Surrogate-model predictions for possibly hypothetical materials.

When monoclinic Be3K2Se4 (No. 13) is calculated with ML-DFT (r2SCAN), the net magnetic moment is 0.000 μB per atom.
When Sm2NiGa6 (Pbam) is calculated with ML-DFT (r2SCAN) (remark: 4f levels left out), the predicted band gap with spin-orbit coupling is 0.00 eV.